ML estimates for real and hypothetical materials:

| crystal | symmetry | system | theory | defect formation enthalpy ΔHf [eV] |
|---|---|---|---|---|
| Hf₃GeC₂ | P6₃/mmc | neutral vacancy on the Ge sublattice (VGe), Ge-rich conditions | ML-r²SCAN | 2.08 |
| Ca₂NdTaO₆ | P2₁ | neutral vacancy on the Ta sublattice (VTa), Ta-rich conditions | ML-r²SCAN | 16.27 |